Machine-learning estimates, not calculations

At the ML-r2SCAN+rVV10 level, Ca(001) on ThO2(110) (fluorite structure) (remark: this method failed a lab check: a work of adhesion's change between two substrates) shows a separation work of 0.8 J m-2.
At the ML-r2SCAN+rVV10 level, Fm-3m nickel disilicide (110) on a Pnnm platinum dioxide (100) substrate (remark: this method failed a lab check: work of separation) shows an ideal work of separation (W<sub>sep</sub>) of 4.3 J m-2.
According to ML-r2SCAN+rVV10, F-43m GaN(110) on P-3m1 MgCl2(0001) has an ideal work of separation (W<sub>sep</sub>) of 0.3 J m-2.
According to ML-r2SCAN+rVV10, Mg(0001) on ZrO2(101) (tetragonal zirconia structure) (remark: this method failed a lab check: a work of adhesion's change between two substrates) has a separation work of 0.8 J m-2.